Estimates for ideal, clean interfaces

| Compound | Method | Remark | Interface separation energy [J/m2] |
|---|---|---|---|
| scheelite-type CaZnF4(001) with a δ-Ni2Si(001) overlayer | ML-estimated r2SCAN+rVV10 | this method failed a lab check: work of separation | 0.64 |
| rhombohedral LaCuO3(10-14) with a cubic CoAl(110) overlayer | ML-estimated r2SCAN+rVV10 | - | 3.92 |